Estimates, from a fitted model

Columns: ML-estimated thermal conductivity [W/(m K)]; ML-estimated Young's modulus E [GPa]; ML-estimated Debye temperature [K]; ML-estimated melting point [kelvin]; ML-estimated formation enthalpy [eV/atom]
Zn0.97Be0.03S: 10.6 90 348 1800 -1.06
PrSbS5Co3O13: 2.01 68 353 1000 -1.59
tetragonal LiYBr4 (lithium yttrium bromide) (I41/a): 0.94 26.0 174 820 -2.05
KSbO(OH)4: 1.57 50 355 790 -1.41
rhombohedral In0.49Tl1.47Ni3.1Se1.18S0.72 (R-3m): 8.6 70 198 1000 -0.32
Eu2Zn12S2O13: 4.31 114 367 1800 -1.97
orthorhombic MnPbO3 (manganese lead oxide) (Pnma): 2.19 136 333 1400 -1.62
CaSnCl4 (calcium tin chloride): 0.72 28.1 202 650 -1.85
Mn3Zr2Te6 (manganese zirconium telluride): 1.31 55 187 1400 -0.76
FeNiO2 (iron nickel oxide): 10.8 170 481 1800 -1.37
BaTiOsO5 (barium titanium osmium oxide): 2.14 123 346 1600 -2.50
SiAg17In3S3Se12: 0.215 35.2 156 1000 -0.29
Ta2PtS6 (tantalum platinum sulfide): 14.9 72 236 1600 -0.92
Cu0.55Ag0.4InTe1.9Se0.1: 1.40 45.7 179 1000 -0.32
ErGaTe0.92Fe0.08O6: 5.5 188 466 1700 -2.33
nickel dioxide: 61 136 472 1300 -0.77